Surrogate-model predictions

{"compound": "monoclinic ZrO2", "system": "Y substituting for Zr and C on the Zr sublattice on neighbouring sites", "method": "ML-HSE06", "binding energy (positive if they attract) (between neutral defects) [eV]": 1.16}
{"compound": "fluorite CeO2", "system": "complex of a K atom at an interstitial site and a Li_i interstitial", "method": "estimated HSE06", "pair binding energy (K_i(+1) + Li_i(+1) → K_i–Li_i(+2)) [eV]": 0.08}